# Output of a DFT surrogate (not simulated directly)

crystal  symmetry  theory  remark  highest zone-center phonon frequency [cm⁻¹]
Cr₂TcAsO₆  P2  ML-r2SCAN+U  without LO-TO splitting  717
CsAg2PSe3S  Ama2  ML-r2SCANh  without LO-TO splitting  506